Estimates from a network trained on simulations (not calculations):

amorphous As11Si28Te61
functional: ML-r2SCAN+rVV10
remark: a learned potential made the glass
density: 4.51 g/cm³

hexagonal WC(10-10)/orthorhombic GeF2(011)
functional: ML-r2SCAN+rVV10 with HSE06 band edges
remark: this method failed a lab check
electron barrier: 3.39 eV

junction between Ba0.5Sr0.5TiO3 and KNbO3 on a (001) SrZr0.75Ge0.25O3 substrate
functional: an ML model of a dielectric-dependent hybrid+SOC
remark: this method failed a lab check
hole barrier from the first layer into the second: 0.12 eV

amorphous NbSiTiAlOxNy (Nb:Si:Ti:Al = 36:25:21:18, O:N = 73:27)
functional: ML-r2SCAN+rVV10
remark: a learned potential made the glass
Young's modulus: 125 GPa